Surrogate-model predictions

compound; case; theory; remark; transition level above valence band (+4/+3) [eV]
monoclinic HfO2; As at a Hf site paired with a N interstitial; surrogate HSE06; shallow levels aren't counted; 1.08